Estimated by a model fitted to DFT

{"compound": "Fe(110) (Im-3m)/PdCoO2(01-12) (R-3m) interface", "method": "ML-estimated r²SCAN+rVV10", "work of separation (WoS) [J/m²]": 3.36}
{"compound": "V(110)/CrB-structured TaB(111) interface", "method": "ML-estimated r²SCAN+rVV10", "remark": "this method has passed no lab check, and failed one on pairs that react", "interfacial cleavage energy [J/m²]": 5.21}
{"compound": "Pd(111) (Fm-3m)/W5Si3(100) (I4/mcm) interface", "method": "ML-estimated r²SCAN+rVV10", "work of separation (WoS) [J/m²]": 3.99}
{"compound": "BaMg2As2(0001) (P-3m1)/GaP(110) (F-43m) interface", "method": "ML-estimated r²SCAN+rVV10", "work of separation (WoS) [J/m²]": 0.83}
{"compound": "Ce(001)/scheelite-structured LiYF4(101) interface", "method": "ML-estimated r²SCAN+rVV10", "remark": "this method failed a lab check: a work of adhesion's change between two substrates", "interfacial cleavage energy [J/m²]": 0.85}
{"compound": "Pt(100) (Fm-3m)/NaF(100) (Fm-3m) interface", "method": "ML-estimated r²SCAN+rVV10", "remark": "this method failed a lab check: work of separation", "work of separation (WoS) [J/m²]": 0.43}
{"compound": "Pnnm CuSe2(101) on R-3m Ba2NF(10-14)", "method": "ML-estimated r²SCAN+rVV10", "remark": "this method failed a lab check: work of separation", "work of separation (WoS) [J/m²]": 1.08}
{"compound": "AlGa3N4(010) (Cm) [wurtzite (11-20)]/GdTaO4(001) (P2/c) interface", "method": "ML-estimated r²SCAN+rVV10", "work of separation (WoS) [J/m²]": 2.51}
{"compound": "Sb2Te(0001) (P-3m1)/Cu3Ge(100) (Pmmn) interface", "method": "ML-estimated r²SCAN+rVV10", "work of separation (WoS) [J/m²]": 1.02}
{"compound": "Ti2Se(010) (Pnnm)/Os(0001) (P63/mmc) interface", "method": "ML-estimated r²SCAN+rVV10", "work of separation (WoS) [J/m²]": 4.1}
{"compound": "Pd(111) (Fm-3m)/Ti3AlC2(0001) (P63/mmc) interface", "method": "ML-estimated r²SCAN+rVV10", "work of separation (WoS) [J/m²]": 5.64}
{"compound": "Rh(111)/TiSi2(111) (C49 type) interface", "method": "ML-estimated r²SCAN+rVV10", "remark": "this method has passed no lab check, and failed one on pairs that react", "interfacial cleavage energy [J/m²]": 4.7}
{"compound": "LaSeF(10-10) (P63/mmc)/BaZrO3(100) (Pm-3m) interface", "method": "ML-estimated r²SCAN+rVV10", "work of separation (WoS) [J/m²]": 0.91}
{"compound": "MgSb2O6(001) (P42/mnm)/ZrGeO4(001) (I41/a) interface", "method": "ML-estimated r²SCAN+rVV10", "work of separation (WoS) [J/m²]": 2.99}
{"compound": "ZnGa2Se4(001) (I-4)/KZnF3(100) (Pm-3m) interface", "method": "ML-estimated r²SCAN+rVV10", "work of separation (WoS) [J/m²]": 0.72}
{"compound": "LaRu2(111) (Fd-3m)/ScNi2(111) (Fd-3m) interface", "method": "ML-estimated r²SCAN+rVV10", "work of separation (WoS) [J/m²]": 3.43}